The ML-estimated E_g of Hg3La2(SBr4)2, for what it's worth, is 3.27 electron-volts.
The ML-estimated E_g of RbLaS2O8, for what it's worth, is 7.65 electron-volts.
The ML-estimated E_g of orthorhombic SnCa2Se4 (Pnma, No. 62), for what it's worth, is 2.31 electron-volts.
The ML-estimated E_g of Cd12Sn17(B4O29)2, for what it's worth, is 3.62 electron-volts.
The ML-estimated E_g of Sm3AlSe3O2.9F0.1, for what it's worth, is 2.40 electron-volts.
The ML-estimated E_g of AgAl0.8Ga0.2Te2, for what it's worth, is 2.14 electron-volts.
The ML-estimated E_g of SnSe0.27S1.73, for what it's worth, is 1.88 electron-volts.
The ML-estimated E_g of LiSmCdSe0.3S2.7, for what it's worth, is 2.76 electron-volts.
The ML-estimated E_g of Al1.95Fe0.05O3, for what it's worth, is 3.39 electron-volts.
The ML-estimated E_g of In4Ge7Se13, for what it's worth, is 0.92 electron-volts.
The ML-estimated E_g of In0.4Al0.6As0.6P0.4, for what it's worth, is 2.06 electron-volts.
The ML-estimated E_g of Ba6Ag1.9Sn5.1S16, for what it's worth, is 2.70 electron-volts.